Approximate values: calculated results with some random noise added.

Within the approximate r²SCAN approximation, the GB segregation free energy for a solid solution of yttrium in molybdenum at a temperature of 550 K takes the value about -1.55 eV.
The predicted interfacial segregation energy (Ge bulk reference) for substitutional Be on the Ge site at the GaAs/Ge(001) interface (1.55 x 10^14 cm^-2), using approximate r²SCAN, is about -0.50 eV.
For the metastable (0/-1) level relative to the valence band maximum of H_i–Zr_Sc in bixbyite scandium oxide, approximate HSE06 yields about 5.35 eV.
Here the (-2/-4) level relative to the valence band maximum for P_Si–P_Si in hafnon (hafnium silicate) (remark: some electrons of P_Si–P_Si(-4) may be the host's own; P_Si–P_Si(-4) may not be converged) is given by approximate r²SCAN as 5.4 eV.
Going by approximate HSE06, the metastable (-2/-3) level's depth below the conduction band minimum for Sr_Hf–Al_Hf in monoclinic hafnium oxide (P2_1/c) should be about 4.2 eV.
In approximate HSE06, the migration energy (Em) for three-dimensional transport associated with interstitial Co (Co_i) diffusion in silicon (+1 charge state, unpaired electrons: 2) is about 0.73 eV.
With exchange and correlation described by approximate r2SCAN with HSE06 band edges, the hole injection barrier for the YCu2/H-terminated diamond(110) contact (remark: this method failed its lab check) is 1.8 eV.
Property: association energy for W_Hf (q = 0) + Vac_Hf (q = -4) → (W_Hf–Vac_Hf) (q = -4) (positive if bound); system: Vac_Hf–W_Hf in monoclinic hafnium oxide (remark: W_Hf–v_Hf(-4) may not be converged; W_Hf–v_Hf can rearrange into a lower defect; v_Hf(-4) may not be converged); approximate PBE0 value: about 0.25 eV.
Note that the approximate HSE06 association energy for neutral pair from neutral constituents (positive if bound) for Vac_C–As_C in cubic diamond (carbon) is 9.83 eV.
Within the approximate r²SCAN approximation, the GB segregation energy E_seg per defect for the Ru (21-30) grain boundary with C at interstitial site 2 takes the value about -1.39 eV.
Based on approximate r²SCAN, the interfacial segregation energy (Ge bulk reference) for Si0.5Ge0.5 on Ge(001) with a substitutional B impurity (Ge or Si site) at the interface (0.78 x 10^14 cm^-2) (remark: the alloy is an ordered stand-in) is estimated at about 0.1 eV.
Question: For Ge on Zr's site next to interstitial F in monoclinic ZrO2 (P21/c) (remark: Ge_Zr–F_i can rearrange into a lower defect; the host may rearrange around F_i(0); F_i can rearrange into a lower defect), what is the association energy for neutral pair from neutral constituents (positive if bound) in approximate HSE06? Answer: about 0.17 eV.
The value we adopt for the approximate HSE06 migration energy (Em) for three-dimensional transport of B migration by the interstitial mechanism in SrTiO3 (I4/mcm, tetragonal, charge +3) is 1.43 eV.
For Y_Zr–Mg_Zr in monoclinic zirconia, the approximate HSE06 association energy for Mg_Zr (q = -2) + Y_Zr (q = -1) → (Mg_Zr–Y_Zr) (q = -3) (positive if bound) is 0.2 eV.
As for Pmc21 ScAlN2(010) [wurtzite (10-10)] on P42/mnm MnF2(100), the conduction band offset Ec(film) − Ec(substrate) with approximate r2SCAN+rVV10 with HSE06 band edges comes out at about -0.01 eV.
The short answer is that the approximate HSE06 + spin-orbit coupling conduction band offset Ec(second layer) − Ec(first layer) for the InAsP (P content 31.25%)/InAsP (P content 75%) interface on a (110) GaSb substrate is 0.07 eV.
Based on approximate r²SCAN, the association energy for C_Si (q = +1) + O_i (q = +1) → (C_Si–O_i) (q = +2) (positive if bound) for O_i–C_Si in α-quartz silica (P3_221) (remark: the host may rearrange around C_Si–O_i(+2)) is estimated at about 1.2 eV.
In the case of Cu_i–Zr_Hf in monoclinic hafnium oxide, the association energy for neutral pair from neutral constituents (positive if bound) from approximate HSE06 is about -0.48 eV.
